Within ML-r2SCAN+rVV10, the (110) surface of Ho3Ga5O12 (Ia-3d) (remark: 4f levels left out) is found to have an IP of 6.13 eV.

Within ML-r2SCAN+rVV10, the (001) surface plane of RbOH (P2₁/m, no. 11) is found to have an IP of 4.11 eV.

The (11-20) surface plane of Ba₂Ge₃O₈ (P6₃mc, no. 186) was studied in ML-r2SCAN+U, where its IP equals 5.66 eV.

Within ML-r²SCAN, the (10-1) surface plane of ordered AgIn₀.₇₅Ga₀.₂₅Se₂O₈ (C2/m, no. 12) is found to have an IP of 6.41 eV.

The (100) surface plane of SiAlSe (P2₁/c, no. 14) was studied in ML-r2SCAN+rVV10, where its IP equals 5.29 eV.

The (101) surface plane of Ba₃₅HgO₃₆ (P1, no. 1) was studied in ML-r²SCAN, where its IP equals 3.01 eV.

The (001) surface plane of RbAgTaO₃(OH) (P2₁, no. 4) was studied in ML-r2SCAN+rVV10, where its IP equals 4.38 eV.

The (111) surface of BeHfN2 (I-42d) was studied in ML-r2SCAN+rVV10, where its IP equals 4.44 eV.

Within ML-r2SCAN+rVV10, the (120) surface plane of CuHgBeInS₄ (P222₁, no. 17) is found to have an IP of 5.46 eV.

The (11-20) surface plane of Ba₃YSiSbH₂ (P3m1, no. 156) was studied in ML-r²SCAN, where its IP equals 2.70 eV.

The (11-2) surface plane of Sr₂NiMoO₆ (P2₁/c, no. 14) was studied in ML-r2SCAN+rVV10, where its IP equals 5.81 eV.

The (010) surface plane of ZnMoGe₂N₄Cl₂ (Pc, no. 7) was studied in ML-r²SCAN, where its IP equals 5.66 eV.

The (31-1) surface plane of Y₆Mg₆P₄Se₇Cl₂F₂ (C2/m, no. 12) was studied in ML-r²SCAN, where its IP equals 4.68 eV.

The (001) surface plane of BaZnS₂ (P2₁/m, no. 11) was studied in ML-r2SCAN+rVV10, where its IP equals 4.92 eV.

The (10-10) surface plane of Ag₂PbSe₂ (P-3m1, no. 164) was studied in ML-r²SCAN, where its IP equals 4.84 eV.

The (103) surface plane of Ba₃Ti₂O₇ (I4/mmm, no. 139) was studied in ML-r²SCAN, where its IP equals 4.86 eV.